Estimated by a model fitted to DFT

Calculations on Al in place of one Ga atom paired with W in place of one Ga atom in monoclinic Ga2O3 with ML-estimated HSE06 yield an energy lowering upon pairing, Al_Ga(0) + W_Ga(+3) → Al_Ga–W_Ga(+3) of -0.05 eV. Calculations on Al replacing a Zr atom next to a Na_i interstitial in monoclinic ZrO2 with surrogate HSE06 yield a binding energy with pair and constituents neutral of 5.18 eV. With surrogate r2SCAN, we obtain for the Si interstitial in the +2 charge state in ZnTe (zinc-blende) a diffusion barrier of 0.71 eV. Calculations on the 0 state of Cu in interstitial configuration in quartz-type GeO2 with ML-predicted r2SCAN yield a migration barrier of 0.27 eV. With ML-estimated HSE06, we obtain for a complex of silver on the zinc site and substitutional cadmium on the zinc sublattice in crystalline InGaZnO4, with Ga and Zn ordered in rows a binding energy (positive if they attract) (Ag_Zn(0) + Cd_Zn(0) → Ag_Zn–Cd_Zn(0)) of 0.08 eV. Calculations on a Cl interstitial beside Ta at an Al site in α-Al2O3 with ML-predicted HSE06 (remark: shallow levels aren't counted) yield a +3/+2 level relative to the VBM of 2.11 eV. Calculations on Mg at a site normally held by Ga adjacent to a single Ga vacancy in α-GaN with estimated HSE06 yield a stabilization energy of the pair in Mg_Ga(-1) + v_Ga(+1) → Mg_Ga–v_Ga(0) of 0.56 eV. With ML-estimated HSE06, we obtain for the Zr-on-Hf substitution directly beside Cu on the Hf sublattice in monoclinic HfO2 in P21/c a binding energy when E_F lies at mid-gap of 0.1 eV. Calculations on interstitial Cl next to interstitial Fe in wurtzite AlN with estimated HSE06 (remark: shallow levels aren't counted) yield a charge transition level (+3/+2) below the conduction band minimum of 5.03 eV. With ML-estimated HSE06, we obtain for Mo at a B site paired with a Sr atom occupying a B site in h-BN in P63/mmc (remark: shallow levels aren't counted) a 0/-1 charge-state transition energy above the VBM of 4.09 eV. With ML-HSE06, we obtain for Ni on the C site paired with a C vacancy carrying total charge 0 in 4H-SiC a migration barrier of 4.19 eV. With ML-predicted HSE06, we obtain for N at an interstitial site immediately neighbouring a single C atom replacing Si in α-quartz SiO2 a binding energy of the complex formed via C_Si(0) + N_i(-1) → C_Si–N_i(-1) of 1.22 eV. Calculations on a nearest-neighbor pair of an extra, interstitial Li atom and B replacing a C atom in C in Fd-3m with ML-estimated HSE06 yield a binding energy associated with B_C(-1) + Li_i(+1) → B_C–Li_i(0) of 1.53 eV. Calculations on the Pt interstitial in the +2 charge state in YF3 in Pnma (orthorhombic) with surrogate r2SCAN yield a migration barrier of 1.86 eV. Calculations on As on O's site next to Ga on O's site in Hf0.5Zr0.5O2 in hafnia's polar orthorhombic form, with Hf and Zr in alternate (001) planes with ML-estimated HSE06 (remark: shallow levels aren't counted) yield a transition level above valence band (-1/-2) of 3.53 eV. With ML-predicted HSE06, we obtain for the C-on-O substitution directly beside one H atom in an interstitial position in wurtzite ZnO a complex binding energy with E_F at the valence band's top of -1.18 eV.